Estimated by a model fitted to DFT

formula  functional  remark  work of separation [J/m²]
cubic LuRh$_{2}$(100)/zinc-blende zinc telluride (100) junction  ML-estimated r²SCAN+rVV10  this method failed a lab check: work of separation  1.88